Machine-learning estimates, not calculations

| Crystal | System | Theory | Result |
|---|---|---|---|
| ferroelectric orthorhombic HfO2 | complex of the Y_Hf substitutional defect and the Hf monovacancy at nearest-neighbour separation | estimated HSE06 | stabilization energy of the pair in Y_Hf(-1) + v_Hf(-2) → Y_Hf–v_Hf(-3) -0.05 eV |
| 4H-SiC | Mg substituting for Si with the As_Si substitutional defect as its nearest neighbour | surrogate HSE06 | binding energy with the Fermi level at the valence band's top -0.15 eV |
| monoclinic Ga2O3 | Cu replacing a Ga atom next to interstitial H | ML-HSE06 | binding energy for Cu_Ga(0) + H_i(+1) → Cu_Ga–H_i(+1) 0.5 eV |